Neural-network predictions (not first-principles results):

[ML-r2SCAN] NaAg6B2P19 [Imm2]: me* = 0.6 m₀
[ML-r2SCAN] amorphous In45Ga35Al20 oxide (remark: a learned potential made the glass): zero-frequency dielectric constant = 13
[ML-r2SCAN+rVV10] Ru(0001)/Ta-terminated Ta2N(10−11) (ε-Fe2N type) interface (remark: this method failed a lab check): work of separation W_sep = 5.3 J/m²
[ML-r2SCAN] LiMoFeAl [P41]: bulk modulus B = 128 GPa
[ML-r2SCAN+rVV10 with HSE06 band edges] film of AuSn(0001) on BaZnO2(0001) (remark: this method failed a lab check): ΦBn = 1.4 eV
[ML-r2SCAN with HSE06 band edges] Y3CrO6 [R-3], vacant Y site (remark: further charges may be stable): ε(-/0) − Ev = 1.2 eV
[ML-r2SCAN+rVV10] Ti(10-11)/single-layer MoSSe (Se side down) contact: unrelaxed work of separation W_sep = 2.6 J/m²
[ML-r2SCAN] Sr3YRhO6 [R-3c]: me* = 5 m₀
[ML-HSE06] Zn4SbAsI2 [I-42m]: estimated energy gap = 1.9 eV
[ML-r2SCAN] amorphous Ti53Nb30Ba17 oxide (remark: a learned potential made the glass): zero-frequency dielectric constant = 24
[ML-HSE06] Ag3As4F21 [Ama2]: estimated energy gap = 4.0 eV
[ML-r2SCAN] La12Ga3In [Pmmm]: intraband plasma frequency = 2.7 eV
[ML-r2SCAN] Li2CaTa2O7 [Cmcm]: me* = 0.6 m₀
[ML-r2SCAN+rVV10] amorphous BGaOx (B:Ga = 59:41) (remark: a learned potential made the glass): mass density = 3.3 g/cm3
[ML-r2SCAN+rVV10] Tl2Ag2SnTe4 [Fmm2], neutral Ag vacancy, Ag-rich: defect formation energy = 0.4 eV
[ML-r2SCAN+rVV10 with HSE06 band edges] Bi4As2S3 [P-3m1], C on S's site (remark: further charges may be stable): ε(-/0) − Ev = 0.3 eV